Machine-learning estimates, not calculations

{"compound": "P41212 Ti5Si4(100) grown on P3m1 CuScS2(11-20)", "method": "surrogate r²SCAN+rVV10", "remark": "this method failed a lab check: work of separation", "W_sep [J m-2]": 2.1}
{"compound": "P63/mmc Ru(10-10) grown on Pnma GeSe(001)", "method": "surrogate r²SCAN+rVV10", "remark": "this method failed a lab check: work of separation", "W_sep [J m-2]": 2.7}
{"compound": "Fdd2 Y3Ge5(001) grown on I41/amd TiO2(112)", "method": "surrogate r²SCAN+rVV10", "remark": "this method failed a lab check: work of separation", "W_sep [J m-2]": 1}
{"compound": "R-3 La4Ti3O12(0001) grown on Pna21 BeSiN2(100)", "method": "surrogate r²SCAN+rVV10", "W_sep [J m-2]": 2.8}
{"compound": "Fm-3m NiSi2(111) on Pm-3m Ba3SnO(111)", "method": "surrogate r²SCAN+rVV10", "W_sep [J m-2]": 2}
{"compound": "P63mc Ru7B3(11-20) grown on F-43m ScPdSb(110)", "method": "surrogate r²SCAN+rVV10", "remark": "this method failed a lab check: work of separation", "W_sep [J m-2]": 3.6}
{"compound": "Fm-3m Rh(111) grown on Pnma TlAgTe(001)", "method": "surrogate r²SCAN+rVV10", "remark": "this method failed a lab check: work of separation", "W_sep [J m-2]": 2.1}
{"compound": "Pnma HfSi(110) grown on Fm-3m Rh(100)", "method": "surrogate r²SCAN+rVV10", "W_sep [J m-2]": 5.2}
{"compound": "Pnma Ni2Ge(101) on I41/amd Sn(110)", "method": "surrogate r²SCAN+rVV10", "W_sep [J m-2]": 2.2}
{"compound": "I4/mmm MoSi2(001) grown on I4/mcm RbN3(001)", "method": "surrogate r²SCAN+rVV10", "remark": "this method failed a lab check: work of separation", "W_sep [J m-2]": 1}
{"compound": "P-4m2 HgCdTe2(001) [zincblende (100)] grown on P-3m1 SrMg2Bi2(10-11)", "method": "surrogate r²SCAN+rVV10", "W_sep [J m-2]": 0.5}
{"compound": "P-6m2 WC(10-10) grown on Fm-3m NaCl(110)", "method": "surrogate r²SCAN+rVV10", "remark": "this method failed a lab check: work of separation", "W_sep [J m-2]": 0.4}
{"compound": "VSi-terminated V3Si(001)–Rh(001) interface", "method": "surrogate r²SCAN+rVV10", "remark": "this method has passed no lab check, and failed one on pairs that react", "W_sep [J m-2]": 5.8}
{"compound": "Pm-3m Cu3Au(110) on I-42d CuAlTe2(110)", "method": "surrogate r²SCAN+rVV10", "remark": "this method failed a lab check: work of separation", "W_sep [J m-2]": 1.4}
{"compound": "F-43m BeSe(111)A grown on R3m InSe(0001)", "method": "surrogate r²SCAN+rVV10", "W_sep [J m-2]": 0.3}
{"compound": "R-3m Pt3Te4(0001) grown on Pm-3m Ni3Si(110)", "method": "surrogate r²SCAN+rVV10", "W_sep [J m-2]": 2.3}
{"compound": "Fm-3m Be2C(111) grown on R-3m Sr2NI(0001)", "method": "surrogate r²SCAN+rVV10", "W_sep [J m-2]": 0.2}
{"compound": "P63/mmc Ta2GaC(0001) grown on P63mc MoN(11-20)", "method": "surrogate r²SCAN+rVV10", "W_sep [J m-2]": 4.6}
{"compound": "Pm-3m ZrRh3(111) grown on Fm-3m LiF(100)", "method": "surrogate r²SCAN+rVV10", "remark": "this method failed a lab check: work of separation", "W_sep [J m-2]": 0.7}
{"compound": "C49-type TiSi2(111)–Cd(0001) interface", "method": "surrogate r²SCAN+rVV10", "remark": "this method has passed no lab check, and failed one on pairs that react", "W_sep [J m-2]": 1.2}
{"compound": "R-3m Y2C(10-14) on P63/mmc Ho(10-10)", "method": "surrogate r²SCAN+rVV10", "W_sep [J m-2]": 1.9}
{"compound": "P63/mmc Pt2B(10-10) grown on Pnma LaYO3(001)", "method": "surrogate r²SCAN+rVV10", "remark": "this method failed a lab check: work of separation", "W_sep [J m-2]": 2}
{"compound": "P63/mmc Ta2AlC(0001) grown on P63/mmc SrIn2P2(0001)", "method": "surrogate r²SCAN+rVV10", "remark": "this method failed a lab check: work of separation", "W_sep [J m-2]": 2.7}
{"compound": "BiOCl(001)–Pb(001) interface", "method": "surrogate r²SCAN+rVV10", "remark": "this method failed a lab check: a work of adhesion's change between two substrates", "W_sep [J m-2]": 0.3}